Output of a DFT surrogate for possibly hypothetical materials (not simulated directly)

ScNi12Ge3 in P4/mmm | ML-DFT (r2SCAN) | imaginary part of the interband dielectric function at 3 eV 11
strontium silver chloride (SrAg$_6$Cl$_8$) in #148 | ML-DFT (r2SCAN) | C33 49 GPa
Na7NbTe6 in P1 | ML-r²SCAN with spin–orbit coupling | spin-orbit-induced spin splitting in the valence band 7.6 meV
Pt-Sn compound Pt$_3$Sn$_2$ in #164 | ML-DFT (r2SCAN) | absorptive part ε$_2$ of the complex permittivity for 633 nm light 16